A fitted model's guesses

Formula & Symmetry & Theory & α_dir(589 nm) [per μm] \\
\hline
KYO2 & R-3m & ML-r2SCAN+rVV10 shifted to the HSE06 gap & 0.0 \\
Bi3O4F & C2 & ML-r2SCAN shifted to the HSE06 gap & 0.0 \\
TlRbSnBr6 & P312 & ML-r2SCAN+rVV10 shifted to the HSE06 gap & 0.0 \\
BaMnO(LaO3) & Pnma & ML-r2SCAN+U shifted to the HSE06 gap & 0.0 \\
Rb2BiWO4(PO4) & Ibca & ML-r2SCAN shifted to the HSE06 gap with spin–orbit coupling & 0.0 \\
VTiO4 & P-1 & ML-r2SCAN+U shifted to the HSE06 gap & 0.0 \\
KZnSbTe3 & P21/m & ML-r2SCAN+rVV10 shifted to the HSE06 gap & 11.6 \\
C16H13BrCl2O4S & P-1 & ML-r2SCAN+rVV10 shifted to the HSE06 gap & 0.0 \\
Te3Se21O44F8 & P-1 & ML-r2SCAN shifted to the HSE06 gap & 0.0 \\
AgBiS2 & C2/c & ML-r2SCAN+rVV10 shifted to the HSE06 gap & 2.1 \\
CsAuGeS4 & Imma & ML-r2SCAN shifted to the HSE06 gap & 0.0 \\
KNaIn2Te2SeS & P-1 & ML-r2SCAN+rVV10 shifted to the HSE06 gap & 0.0 \\
CsInTe2 & C2/c & ML-r2SCAN+rVV10 shifted to the HSE06 gap & 0.0 \\
Rb3Sr3PaRuPbO11 & P-1 & ML-r2SCAN shifted to the HSE06 gap & 0.2 \\
Ni3(C4O4)2(OH)2 & C2/m & ML-r2SCAN shifted to the HSE06 gap & 0.0 \\
MgHfWO6 & P321 & ML-r2SCAN shifted to the HSE06 gap & 0.0 \\
Cs2Rb4Li11In3O13 & I-42m & ML-r2SCAN+rVV10 shifted to the HSE06 gap & 0.0 \\
Cu2TcI6 & R-3 & ML-r2SCAN shifted to the HSE06 gap & 36.7 \\
Gd3CuO6 & P-1 & ML-r2SCAN+U shifted to the HSE06 gap & 0.0 \\
Li4InF7 & P-1 & ML-r2SCAN shifted to the HSE06 gap & 0.0 \\
CsThF6 & R-3 & ML-r2SCAN+U shifted to the HSE06 gap & 0.0 \\
Na2PdSe8O26 & Pmmn & ML-r2SCAN shifted to the HSE06 gap & 0.0 \\
KPb5ScO12 & C2/c & ML-r2SCAN+rVV10 shifted to the HSE06 gap & 0.1 \\
Sr2CaMgZn4O8 & Cmc21 & ML-r2SCAN shifted to the HSE06 gap & 0.0 \\
Cs2Sc2Te3Se & P3m1 & ML-r2SCAN+rVV10 shifted to the HSE06 gap & 1.6 \\
C4H17B11 & P21/m & ML-r2SCAN+rVV10 shifted to the HSE06 gap & 0.0 \\
K2Al2As2O & C2/m & ML-r2SCAN+rVV10 shifted to the HSE06 gap & 0.0 \\
Pb3Ta2O8 & R-3m & ML-r2SCAN shifted to the HSE06 gap & 0.0 \\
GeAsSe & R-3m & ML-r2SCAN+rVV10 shifted to the HSE06 gap & 14.6 \\
RbPO3 & Ibam & ML-r2SCAN shifted to the HSE06 gap & 0.0 \\
Rb3CsCo2Br8 & P-3m1 & ML-r2SCAN+U+rVV10 shifted to the HSE06 gap & 0.0 \\
Rb3TlCo2F8 & C2/c & ML-r2SCAN+rVV10 shifted to the HSE06 gap & 0.0 \\